Estimates for ideal, clean interfaces

* P4/nmm InBi(001) on P4/nmm SmSF(001): ML-estimated r²SCAN+rVV10 (remark: this method failed a lab check: work of separation) work of separation 0.25 J m-2
* C2/m NbAs2(20-1) on P4/nmm Ta2Se(001): ML-estimated r²SCAN+rVV10 work of separation 0.63 J m-2
* cubic TaN(100) on top of D022 NbGa₃(001): ML-estimated r²SCAN+rVV10 work of separation 2.33 J m-2
* cubic Xe(100) on top of hexagonal CrSi₂(10-10): ML-estimated r²SCAN+rVV10 work of separation 0.31 J m-2
* interface between Au(111) and LaAlO₃(10−10): ML-estimated r²SCAN+rVV10 (remark: this method failed a lab check: a work of adhesion's change between two substrates) work of separation 0.75 J m-2
* tetragonal Nb₄O₅(101) on top of triclinic Bi₄O₇(010): ML-estimated r²SCAN+rVV10 (remark: this method failed a lab check: work of separation) work of separation 3.37 J m-2
* A15 Nb₃Au(100) on top of orthorhombic Sb₂S₃(100): ML-estimated r²SCAN+rVV10 (remark: this method failed a lab check: work of separation) work of separation 2.8 J m-2
* triclinic Bi₄O₇(010) on top of orthorhombic Ag₃AsS₄(010): ML-estimated r²SCAN+rVV10 work of separation 0.39 J m-2
* cubic LaPt₂(100) on top of cubic LaS(100): ML-estimated r²SCAN+rVV10 work of separation 1.66 J m-2
* orthorhombic Ag₃Sn(001) on top of orthorhombic Pt₂Ge₃(100): ML-estimated r²SCAN+rVV10 work of separation 2 J m-2
* C15 ScNi₂(110) on top of rhombohedral BaSiF₆(10-10): ML-estimated r²SCAN+rVV10 (remark: this method failed a lab check: work of separation) work of separation 0.8 J m-2
* B₂₇-TiB(101) on top of bcc Na(100): ML-estimated r²SCAN+rVV10 work of separation 1.47 J m-2
* hexagonal TiB₂(10-12) on top of tetragonal CdSiAs₂(101): ML-estimated r²SCAN+rVV10 (remark: this method failed a lab check: work of separation) work of separation 1.89 J m-2
* orthorhombic FeP₂(010) on top of palmierite-type Sr₃V₂O₈(0001): ML-estimated r²SCAN+rVV10 work of separation 0.41 J m-2
* tetragonal TiSb₂(101) on top of α-V₃S(110): ML-estimated r²SCAN+rVV10 work of separation 2.3 J m-2
* tetragonal MgF₂(110) on top of tetragonal CdGeAs₂(101): ML-estimated r²SCAN+rVV10 work of separation 0.41 J m-2